# Machine-learning estimates for known or invented materials (not calculations)

- AlP$_{1-x}$Sb$_{x}$ (x = 0.9375)/In$_{0.125}$Al$_{0.4375}$Ga$_{0.4375}$Sb on GaSb(001): ML-HSE06+SOC (remark: this method failed a lab check) electron barrier from the first layer into the second 0.0 eV
- Al alloyed with F (T = 750 K): ML-r2SCAN free energy of segregation to grain boundaries -0.7 eV
- I4/mmm Gd$_{2}$BiO$_{2}$(101) on top of P2$_{1}$ HfZrO$_{4}$(001) [ferroelectric hafnia (100)]: ML-r2SCAN+rVV10 (remark: this method failed a lab check) work of separation 1.5 J/m²
- Zr(0001)/rock salt-type LiCl(001): ML-r2SCAN+rVV10 with HSE06 band edges electron barrier 2.8 eV
- BaDy2S4 (Pnma), (121) surface: ML-r2SCAN+rVV10 surface energy 0.9 J/m²
- Li$_{5}$Bi$_{5}$Te$_{4}$S$_{6}$(11-23) (R32): ML-r2SCAN surface energy 0.3 J/m²
- silinaite (NaLiSi$_{2}$O$_{5}$·2H$_{2}$O): ML-HSE06 estimated band gap 7.0 eV
- V3SbO10 (P4/n): ML-r2SCAN electronic permittivity 5.8